Values estimated by a neural network (not calculations):

ML-r²SCAN+rVV10 run on Bi4Nb4O13 [C2221] finished: E_form = -2.3 eV per atom
ML-r2SCAN meta-GGA run on Ce2C2O7 [P21/c] finished: bulk modulus K = 95 GPa